Within ML-r2SCAN+rVV10, Rb6I3Br2Cl (C2/m) is found to have a hole mass of 3.7 m_e.
melt-quenched amorphous Ge43Te34Se23 was studied in ML-r2SCAN+rVV10 (remark: a learned potential made the glass), where its formation energy equals -0.02 eV/atom.